Surrogate-model predictions

surrogate HSE06 predicts that the As_O-Cl_O pair in monoclinic ZrO2 (remark: shallow levels aren't counted) has a +4/+3 level relative to the VBM of 2.03 eV.